Fe3Ru4 [I4/mmm, tetragonal], (110) surface by an ML model of the study of adsorption in HSE06+D4 (starting from r²SCAN's structures) => adsorption energy of CO by HSE06+D4 -2.33 eV
SrSiO4 [I41md, tetragonal], (100) surface by ML-r²SCAN => adsorption energy of N by r2SCAN 1.61 eV
Mg3TaIr4 [Im-3m, cubic], (111) surface by ML-r²SCAN => adsorption energy of H by r2SCAN -1.04 eV
RhCu4 [I4/m, tetragonal], (110) surface by ML-r²SCAN => adsorption energy of O by r2SCAN 0.54 eV
Zr3Co8Cu [R-3m], (01-12) surface by ML-RPBE => adsorption energy of H by RPBE -0.74 eV
FeRhGe4 [P2/m, monoclinic], (110) surface by ML-RPBE => adsorption energy of OH by RPBE -0.18 eV
TiRh [P4/mmm, tetragonal], (101) surface by an ML model of the study of adsorption in HSE06 (starting from r²SCAN's structures) => adsorption energy of O by HSE06 -2.39 eV
FeCo2Ni [R-3m, rhombohedral], (10-14) surface by ML-r²SCAN => adsorption energy of H by r2SCAN -0.61 eV
Au2CdSnSe4 [I-42m, tetragonal], (001) surface by ML-RPBE => adsorption energy of C by RPBE 4.66 eV
Ag2Zr2O [P4/mmm, tetragonal], (100) surface by an ML model of the study of adsorption in HSE06 (starting from r²SCAN+rVV10's structures) => adsorption energy of CO by HSE06 -2.54 eV
BiAlSbO6 [P-31c], (11-20) surface by ML-RPBE => adsorption energy of C by RPBE 3.34 eV
(CO2)RhPd6 [Cmmm, orthorhombic], (010) surface by ML-RPBE => adsorption energy of CO by RPBE -1.39 eV
CoPN2 [I-42d], (101) surface by ML-RPBE => adsorption energy of H by RPBE -0.90 eV
Sc3Ge2 [I4/mcm, tetragonal], (100) surface by ML-r²SCAN => adsorption energy of CO by r2SCAN -3.22 eV
CuHfMo3O12 [P213], (100) surface by ML-RPBE => adsorption energy of CH3 by RPBE 0.47 eV
Y3ZrN4 [Cmmm, orthorhombic], (201) surface by ML-RPBE => adsorption energy of C by RPBE 3.27 eV
Fe5P3 [Cmmm, orthorhombic], (221) surface by ML-r²SCAN => adsorption energy of O by r2SCAN -0.43 eV
tricobalt boride (Co3B) [Pnma, orthorhombic], (100) surface by ML-RPBE => adsorption energy of O by RPBE -0.40 eV
Pt2Zn5 [P-3m1, trigonal], (0001) surface by ML-BEEF-vdW, on RPBE's structures => adsorption energy of H by BEEF-vdW 0.00 eV
CdMoTe2 [Cm, monoclinic], (20-3) surface by an ML model of the study of adsorption in HSE06+D4 (starting from r²SCAN's structures) => adsorption energy of H by HSE06+D4 0.02 eV
LaNiAl2 [Cmmm, orthorhombic], (010) surface by ML-RPBE => adsorption energy of S by RPBE -2.74 eV
BaThSi3Sn2 [Pmma, orthorhombic], (001) surface by an ML model of the study of adsorption in HSE06+D4 (starting from r²SCAN+rVV10's structures) => adsorption energy of O by HSE06+D4 -0.31 eV
La4GaGe2 [I-42d, tetragonal], (001) surface by an ML model of the study of adsorption in HSE06 (starting from r²SCAN's structures) => adsorption energy of H by HSE06 -0.68 eV
Zn8FeAl3O9N3 [P1], (010) surface by ML-RPBE => adsorption energy of OH by RPBE -0.42 eV